compound  theory  free energy of segregation to grain boundaries [eV]
O dissolved in Mo at 600 K  ML-r2SCAN  -2.68
Ru dissolved in Ir at 750 K  ML-r2SCAN  -0.07
Sn in Ag at 400 K  ML-r2SCAN  -0.17
Fe dissolved in Ta at 700 K  ML-r2SCAN  -0.92
S in Cu at 800 K  ML-r2SCAN  -0.94
Rh dissolved in Ni at 800 K  ML-r2SCAN  -0.24
Mg dissolved in Mo at 700 K  ML-r2SCAN  -0.50
Bi dissolved in Cu at 850 K  ML-r2SCAN  -1.01
Mg dissolved in Ti at 800 K  ML-r2SCAN  -0.17
Ba dissolved in Mo at 850 K  ML-r2SCAN  -2.50
La dissolved in Al at 800 K  ML-r2SCAN  -1.79
Au dissolved in Cu at 400 K  ML-r2SCAN  -0.34
Zn dissolved in Al at 500 K  ML-r2SCAN  -0.16
Bi in Pd at 650 K  ML-r2SCAN  -0.40
Au dissolved in Cu at 700 K  ML-r2SCAN  -0.32
H in Al at 450 K  ML-r2SCAN  -0.21